Estimates, from a fitted model

Columns: ML-estimated electron effective mass m_e* [m0]; ML-estimated mean atomic volume [Å³]; ML-estimated Debye temperature [K]
CrI = 2.0 28 151
HoTeBr = 0.68 34 162
SbOI = 0.41 25 157
Na3AlAs2 = 0.19 24 266
Bi2O10SrZr3 = 0.76 13.9 426
HgAs2Se4 (Fd-3m, No. 227) = 0.22 25 154
I-42d CdSn2N2 = 0.18 17.4 256
KLa3Be4O9 = 2.2 12.4 472
HgTeCl7 = 1.5 29 134
FeGaZn2O5 = 6.9 10.8 501
CsBeSb = 0.38 32 205
CaHfSnO5 (C2/c, No. 15) = 0.46 13.3 437
La3CuSbF16 = 42 14.5 297
Bi0.012As0.988 (Cmce, No. 64) = 0.23 23 217
Se8O5 = 0.64 21 175
MoBr = 1.1 24 158